According to ML-r2SCAN+rVV10 shifted to the HSE06 gap, BaSr3As2F2 [Cm] has an index of refraction along c at a wavelength of 589 nm of 2.8. At the ML-r2SCAN+rVV10 shifted to the HSE06 gap level, ZnAl2H2F6 [P-3m1] shows an index of refraction along c at a wavelength of 589 nm of 1.4. At the ML-r2SCAN shifted to the HSE06 gap level, Nd2HfO5 [Pnma] shows an index of refraction along c at a wavelength of 589 nm of 2.0. At the ML-r2SCAN+rVV10 shifted to the HSE06 gap level, In14H11Cl2N [P21] shows an index of refraction along c at a wavelength of 589 nm of 3.6. At the ML-r2SCAN shifted to the HSE06 gap level, Na3SrBiO5 [C2/m] shows an index of refraction along c at a wavelength of 589 nm of 1.9. According to ML-r2SCAN+rVV10 shifted to the HSE06 gap, Mg2HgCl6 [P-31m] has an index of refraction along c at a wavelength of 589 nm of 1.8. According to ML-r2SCAN shifted to the HSE06 gap, Nd2(CN2)3 [C2/m] has an index of refraction along c at a wavelength of 589 nm of 2.4. At the ML-r2SCAN shifted to the HSE06 gap level, Ba2ZrO4 [Pnma] shows an index of refraction along c at a wavelength of 589 nm of 1.9.